At the ML-r²SCAN level, Mg2In5 [P4/mbm] shows a fraction of incident sunlight absorbed by an opaque specimen of 11.8 %.